Estimates, from a fitted model

Columns: ML-estimated average volume per atom [Å³]; ML-estimated bulk modulus [GPa]; ML-estimated Young's modulus [GPa]; ML-estimated formation enthalpy [eV/at.]
Ca3FeCO3F7: 12.69, 69, 78, -3.17
LaPSe2O: 23.1, 45, 52, -1.84
V0.8Hf1.2Zn2H8C2N2O7: 10.28, 45, 55, -1.30
Dy4MgTi: 27.6, 48, 61, -0.06
CsV5H18N2O19: 10.33, 29, 34.3, -1.44
NaH4C2BrN2O2: 12.24, 14, 21.3, -0.67
LaPtPb: 24.5, 90, 99, -0.93
BiPtNbO6: 13.06, 140, 151, -1.70
Sn3V5: 16.74, 120, 152, -0.18
Cd3H8C4Mo2N6O10: 11.56, 33, 36.1, -0.91
RbLaZnTe3: 36.3, 19, 28.6, -1.28
HFeBrO: 14.93, 36, 45.6, -1.09
NiH5C2O4Cl: 10.21, 24, 39.5, -0.88
TlCuKSeO5: 16.11, 39, 45.9, -1.12
Tm2W4S11: 19.21, 77, 98, -1.17
RbBrF: 27.0, 19, 21.8, -1.92
HfRhI3NCl: 29.2, 23, 34.6, -0.86
SmFeBi3 (Pbcm): 25.8, 64, 65, -0.36
I6BrNF4: 29.4, 11, 13.4, -0.40
Gd2Fe4CuO10: 11.60, 150, 162, -2.27
AsC5Cl2Cu2H11S: 11.86, 15, 19.6, -0.13
Y3Te4O10Br5 (C2/m, monoclinic): 20.9, 32, 41.4, -2.01
Ba3Y2O5Se: 19.95, 80, 101, -3.30
Ni3H24C6Cl12O4: 13.07, 12, 15.8, -0.62
TiGeFe2: 12.18, 200, 320, -0.46
Ca3In8Au4 (Pbam, orthorhombic): 23.1, 65, 70, -0.47
Cd0.23Zn0.77S0.5Se0.5: 22.4, 68, 72, -0.90
MgB2Rh3: 11.63, 220, 274, -0.55
FeH6BrO4: 10.84, 28, 34.6, -1.10
Rb2Na2SiO4: 15.83, 49, 59, -2.36
Sr4CaZn7As8: 22.8, 57, 88, -0.84
Br4GaRh: 28.8, 15, 21.7, -0.82